Machine-learning estimates, not calculations

Compound, Theory, Remark, Ideal work of separation [J m-2]
BeAl2O4 (101)/Cr (110) interface, surrogate r2SCAN+rVV10, this method failed a lab check: a work of adhesion's change between two substrates, 1.57
MgSc2S4 (110)/K2S (110), surrogate r2SCAN+rVV10, -, 0.73
Pm-3m YMg(110) on F-43m GaP(110), surrogate r2SCAN+rVV10, this method failed a lab check: work of separation, 2.48
TbZn (110)/Nb5N6 (10-10), surrogate r2SCAN+rVV10, -, 3.5